Surrogate-model predictions

With ML-estimated r2SCAN meta-GGA, we obtain for hafnium interstitial migration in CdTe (neutral charge state) a migration barrier of 1.01 eV.